La3Sn8Se22S3 (I4/m), (1 1 0) slab by ML-r²SCAN+rVV10 → work function 5.44 eV